Estimated by a model fitted to DFT

tetragonal IrO2(100)/orthorhombic Ag3Sn(021) interface by ML-predicted r²SCAN+rVV10 -> work of separation 1.9 J/m²
wolframite-structured ZnWO4(010) with a La(001) overlayer by ML-predicted r²SCAN+rVV10 (remark: this method failed a lab check: a work of adhesion's change between two substrates) -> work of separation 1.9 J/m²
cubic ScPt3(100)/tetragonal Zr3Te(110) interface by ML-predicted r²SCAN+rVV10 -> work of separation 5.31 J/m²
orthorhombic Ir2Si(001)/tetragonal Ba2ZnN2(001) interface by ML-predicted r²SCAN+rVV10 (remark: this method failed a lab check: work of separation) -> work of separation 2.09 J/m²